Lu2BeO4 in Fd-3m, interstitial Cu by ML-HSE06 (remark: further charges may be stable) => transition level below conduction band (0/-1) 0.72 eV